Estimates for ideal, clean interfaces

estimated r2SCAN+rVV10 run on Pnma ScAlO3(100) on I-42d SiO2(001) finished: work of separation = 2.57 J m-2